Neural-network predictions (not simulated directly)

With ML-DFT-r2SCAN, we obtain for Ga<sub>6</sub>Sn<sub>6</sub>Tb(010) surface (space group Cmm2) a hydrogen adsorption energy calculated with the r²SCAN functional of 0.08 eV.
Calculations on La<sub>4</sub>PtSi<sub>3</sub>(001) surface (space group Pmm2) with an ML model of the study of adsorption in HSE06+D4 (starting from r2SCAN+rVV10's structures) yield an energy of adsorption of oxygen from D4-corrected HSE06 of -1.99 eV.
Calculations on AsYZn<sub>3</sub>(001) surface (space group I4mm) with an ML model of the study of adsorption in HSE06 (starting from r2SCAN's structures) yield a hybrid-DFT (HSE06) adsorption energy for *H of -0.15 eV.
Calculations on monoclinic MoO<sub>4</sub>Rb<sub>2</sub>(010) surface with ML-RPBE yield an adsorption energy of atomic hydrogen at the GGA-RPBE level of 1.00 eV.
Calculations on CCr<sub>2</sub>(100) surface (space group I4/mcm) with ML-RPBE yield an adsorption energy of atomic oxygen at the GGA-RPBE level of -1.62 eV.
With ML-RPBE, we obtain for CrFe<sub>2</sub>Os(212) surface (space group P-1) an adsorption energy of atomic oxygen at the GGA-RPBE level of -1.00 eV.
Calculations on MnSiTi(001) surface (space group P4/nmm) with ML-RPBE yield a RPBE adsorption energy of NH<sub>2</sub> of -0.42 eV.
Calculations on InV<sub>3</sub>(103) surface (space group I4/mmm) with ML-RPBE yield an adsorption energy of atomic chlorine at the GGA-RPBE level of -2.10 eV.
With an ML model of the study of adsorption in HSE06 (starting from r2SCAN's structures), we obtain for GaHfScZn(001) surface (space group P4mm) a H<sub>2</sub>O adsorption energy (HSE06) of -0.85 eV.
With ML-DFT-r2SCAN, we obtain for MnSe<sub>4</sub>Ta(100) surface (space group P2/m) a hydrogen adsorption energy calculated with the r²SCAN functional of 0.41 eV.
With an ML model of the study of adsorption in HSE06+D4 (starting from r2SCAN's structures), we obtain for the (0001) surface of ScPdB3 (space group P3m1) an E<sub>ads</sub> of OH (HSE06+D4) of 0.55 eV.
Calculations on Al<sub>4</sub>BMg<sub>8</sub>Rh<sub>4</sub>Y<sub>10</sub>(001) surface (space group P4/mmm) with ML-RPBE yield an adsorption energy of atomic oxygen at the GGA-RPBE level of -2.60 eV.
With ML-DFT-r2SCAN, we obtain for O<sub>24</sub>Sr<sub>7</sub>Tc<sub>8</sub>(100) surface (space group Pm-3m) a DFT-r2SCAN CO adsorption energy of -1.65 eV.
With ML-RPBE, we obtain for Au<sub>2</sub>Pt<sub>3</sub>(111) surface (space group P-1) a RPBE adsorption energy of CO of -1.45 eV.
With an ML model of the study of adsorption in HSE06+D4 (starting from r2SCAN's structures), we obtain for Na<sub>2</sub>P<sub>3</sub>Si<sub>3</sub>(20-1) surface (space group C2/m) an energy of adsorption of hydrogen from D4-corrected HSE06 of 0.50 eV.
Calculations on ClCuIn<sub>36</sub>Ni<sub>17</sub>Sn<sub>5</sub>(010) surface (space group P1) with ML-RPBE yield an adsorption energy of atomic oxygen at the GGA-RPBE level of 0.60 eV.
With an ML model of the study of adsorption in HSE06 (starting from r2SCAN's structures), we obtain for the (110) surface of CuTe (space group F-43m) a hybrid-DFT (HSE06) adsorption energy for *H of 0.07 eV.
With an ML model of the study of adsorption in HSE06 (starting from r2SCAN's structures), we obtain for As<sub>2</sub>CoDyNi(104) surface (space group P4/nmm) a hybrid-DFT (HSE06) adsorption energy for *S of -1.59 eV.
Calculations on the (001) surface of MgZrAuIn (space group Pmmm) with ML-BEEF-vdW, on RPBE's structures yield an E<sub>ads</sub> of CO (BEEF-vdW) of -1.49 eV.
With ML-DFT-r2SCAN, we obtain for PuRu<sub>3</sub>Ta<sub>2</sub>(001) surface (space group P4/mmm) a DFT-r2SCAN H<sub>2</sub>O adsorption energy of -0.78 eV.
Calculations on C<sub>8</sub>Hf<sub>3</sub>Nb<sub>3</sub>Ta<sub>3</sub>(11-23) surface (space group P31m) with an ML model of the study of adsorption in HSE06+D4 (starting from r2SCAN's structures) yield an energy of adsorption of nitrogen from D4-corrected HSE06 of -1.91 eV.
With ML-DFT-r2SCAN, we obtain for Pd<sub>2</sub>PtSb(113) surface (space group P4/mmm) a DFT-r2SCAN H<sub>2</sub>O adsorption energy of -0.38 eV.
Calculations on ReSeTe(114) surface (space group P-1) with ML-RPBE yield an adsorption energy of atomic nitrogen at the GGA-RPBE level of 1.28 eV.
Calculations on Ac<sub>3</sub>O<sub>6</sub>Y(21-34) surface (space group R-3) with an ML model of the study of adsorption in HSE06+D4 (starting from r2SCAN's structures) yield an energy of adsorption of hydrogen from D4-corrected HSE06 of 0.22 eV.
Calculations on the (001) surface of Hf2GaN3 (space group P-4m2) with an ML model of the study of adsorption in HSE06 (starting from r2SCAN's structures) yield an OH adsorption energy (HSE06) of -0.82 eV.
With ML-DFT-r2SCAN, we obtain for the (111) surface of SnPd3 (space group Fm-3m) a hydrogen adsorption energy calculated with the r²SCAN functional of -0.47 eV.
Calculations on Hf<sub>2</sub>Ir(01-11) surface (space group P-3m1) with ML-RPBE yield an adsorption energy of atomic hydrogen at the GGA-RPBE level of -0.81 eV.
Calculations on CaNTa(001) surface (space group P4/nmm) with ML-RPBE yield a RPBE adsorption energy of OH of -2.03 eV.
Calculations on the (001) surface of LaPtBi2 (space group P4/nmm) with ML-RPBE yield an adsorption energy of atomic hydrogen at the GGA-RPBE level of 0.10 eV.
Calculations on Au<sub>2</sub>Ba<sub>4</sub>Bi<sub>5</sub>(001) surface (space group P2/m) with ML-RPBE yield an adsorption energy of atomic hydrogen at the GGA-RPBE level of 0.18 eV.
With ML-RPBE, we obtain for GdW<sub>4</sub>Y<sub>6</sub>(001) surface (space group I-42m) an adsorption energy of atomic carbon at the GGA-RPBE level of 1.12 eV.
Calculations on O<sub>7</sub>Sc<sub>2</sub>Ti<sub>2</sub>(010) surface (space group P-1) with an ML model of the study of adsorption in HSE06+D4 (starting from r2SCAN's structures) yield an E<sub>ads</sub> of OH (HSE06+D4) of 1.71 eV.